Estimated by a model fitted to DFT

At the surrogate r²SCAN+rVV10 level, Ce(001) deposited on S-ended 211 MAX-type Ti2SC(0001) (remark: this method has passed no lab check, and failed one on pairs that react) shows a W_sep of 3.21 J/m2.

According to surrogate r²SCAN+rVV10, Ti3B4(001) with a Pb(110) overlayer has a W_sep of 2.06 J/m2.

At the surrogate r²SCAN+rVV10 level, Ni3Sn4(100) with an Er(0001) overlayer shows a W_sep of 3.35 J/m2.

According to surrogate r²SCAN+rVV10, NaCl(100) with a Lu(0001) overlayer (remark: this method failed a lab check: work of separation) has a W_sep of 0.48 J/m2.

At the surrogate r²SCAN+rVV10 level, La4O4Se3(110) with a TlSbTe2(10-14) overlayer shows a W_sep of 0.8 J/m2.

According to surrogate r²SCAN+rVV10, WS2(0001) with a TlF(100) overlayer has a W_sep of 0.26 J/m2.

According to surrogate r²SCAN+rVV10, R-3m LiPb(11-20) on Cmcm ZrTe5(010) has a W_sep of 0.5 J/m2.

According to surrogate r²SCAN+rVV10, Fm-3m Co(110) on Fm-3m NbC(100) has a W_sep of 2.91 J/m2.

According to surrogate r²SCAN+rVV10, CuAlSe2(103) with an AgCoO2(0001) overlayer has a W_sep of 1.7 J/m2.

According to surrogate r²SCAN+rVV10, TaAs2(20-1) with a Co2FeAl(111) overlayer has a W_sep of 2.97 J/m2.

According to surrogate r²SCAN+rVV10, SmSF(001) with an InP(100) overlayer has a W_sep of 0.45 J/m2.

At the surrogate r²SCAN+rVV10 level, Pm-3m BaMoO3(100) on Fm-3m Cs2ZrCl6(110) (remark: this method failed a lab check: work of separation) shows a W_sep of 0.43 J/m2.

At the surrogate r²SCAN+rVV10 level, LiPb(10-11) with a LaRh(010) overlayer shows a W_sep of 1.44 J/m2.

According to surrogate r²SCAN+rVV10, MgPd(110) with a RuO2(100) overlayer has a W_sep of 2.97 J/m2.

At the surrogate r²SCAN+rVV10 level, MgCl2(0001) with a ZrNi3(0001) overlayer (remark: this method failed a lab check: work of separation) shows a W_sep of 0.36 J/m2.

According to surrogate r²SCAN+rVV10, InI(010) with a Ta2C(10-10) overlayer (remark: this method failed a lab check: work of separation) has a W_sep of 2.26 J/m2.

According to surrogate r²SCAN+rVV10, BaZnF4(110) with a WC(10-11) overlayer (remark: this method failed a lab check: work of separation) has a W_sep of 1.78 J/m2.

At the surrogate r²SCAN+rVV10 level, PtS(100) with a KYS2(0001) overlayer shows a W_sep of 0.93 J/m2.

According to surrogate r²SCAN+rVV10, Pm-3m RuAl(110) on P63/mmc Ho(10-11) has a W_sep of 3.52 J/m2.

At the surrogate r²SCAN+rVV10 level, Ni2In3(10-10) with a RuO2(101) overlayer shows a W_sep of 1.97 J/m2.

At the surrogate r²SCAN+rVV10 level, Pm-3m NdZn(110) on P42/mnm TaO2(100) shows a W_sep of 1.76 J/m2.

At the surrogate r²SCAN+rVV10 level, Si3Ge(112) [diamond structure (110)] with a TiSi2(021) [Cmcm] overlayer (remark: this method failed a lab check: work of separation) shows a W_sep of 2.13 J/m2.

According to surrogate r²SCAN+rVV10, Pbcn V2C(111) on Fm-3m CdO(100) (remark: this method failed a lab check: work of separation) has a W_sep of 2.92 J/m2.

According to surrogate r²SCAN+rVV10, Ni(111) deposited on ZrO2(−111) (baddeleyite type) (remark: this method failed a lab check: a work of adhesion's change between two substrates) has a W_sep of 1.47 J/m2.

At the surrogate r²SCAN+rVV10 level, Ag2BaSnS4(001) with a RuSi(110) overlayer shows a W_sep of 1.56 J/m2.

At the surrogate r²SCAN+rVV10 level, PtGe2(101) with a hexagonal Co(0001) overlayer shows a W_sep of 2.94 J/m2.

At the surrogate r²SCAN+rVV10 level, B6As(01-12) with a LiRhO2(0001) overlayer shows a W_sep of 2.08 J/m2.

According to surrogate r²SCAN+rVV10, cubic ZrO2(111) with an AlN(0001)B overlayer has a W_sep of 3.1 J/m2.

At the surrogate r²SCAN+rVV10 level, NbSe3(001) with a Hf3Si2(110) overlayer shows a W_sep of 4.06 J/m2.

According to surrogate r²SCAN+rVV10, Cmce CoGe2(110) on F-43m CdS(100) (remark: this method failed a lab check: work of separation) has a W_sep of 1.94 J/m2.

According to surrogate r²SCAN+rVV10, CsAu(110) with a NbIr(101) overlayer (remark: this method failed a lab check: work of separation) has a W_sep of 1.37 J/m2.

According to surrogate r²SCAN+rVV10, CoCr2O4(110) with a ZnTe(110) overlayer has a W_sep of 1.13 J/m2.